Estimates, from a fitted model

Table. ML-estimated bandgap [electron volts].
Cs$_3$Ta$_3$(BO$_6$)$_2$: 4.1
Si$_2$H$_3$Ba$_2$F$_5$: 6.2
K$_3$NaGe$_{0.1}$Sn$_{2.9}$Se$_8$: 2.2
Ga$_{1.94}$Sn$_{0.06}$O$_3$: 5.0
Nb$_2$TlTe$_{10}$P: 0.52
ZnBe$_2$Ga$_{0.9}$Co$_{0.1}$N$_3$: 3.0
Cs$_3$Bi$_{1.5}$Sb$_{0.5}$Cl$_9$: 2.9
Ca$_{0.15}$Be$_{2.85}$N$_2$: 3.9
KSbTe$_2$: 0.50
P2$_1$/c As$_2$H$_{18}$WC$_6$Cl$_4$: 3.2
Mg$_3$Bi$_{0.82}$Sb$_{1.18}$: 0.25
Cu$_3$Mn$_2$Br$_2$O$_5$: 1.5
P2$_1$/m Mn$_2$V$_2$Te$_2$O$_{11}$: 2.1
HgGa$_2$Te$_4$: 1.3
Cs$_2$CdSi$_3$Se$_8$: 2.8
Cu$_2$ZnSn$_{0.61}$Si$_{0.39}$S$_4$: 1.9
Ca$_3$W$_2$O$_9$: 3.9
W2Nb2O11: 3.1
MnFe$_4$Pd$_3$O$_{12}$: 0.70
AgGa3Te5: 1.2
TlEr(PS$_3$)$_2$: 2.5
SrYBi$_{1.4}$Pb$_{0.6}$S$_6$: 1.2
Br$_{2.99}$Cl$_{0.01}$CdRb: 4.0
Mn$_3$Si$_2$S$_6$: 2.7
Gd$_{0.15}$Bi$_{0.85}$FeO$_3$: 2.2
Na$_2$As$_2$P$_2$Se$_6$: 2.0
Sr(HTeO$_3$)$_2$: 4.0
Sc0.4Fe1.6O3: 2.0
CaCr$_{0.96}$Sc$_{0.04}$O$_3$: 0.8
Ca0.6Ba0.4AsHO4: 5.2
Rb$_6$SeI$_4$: 3.5
F-43m ErAs0.6Ni0.92Sb0.4: 0.21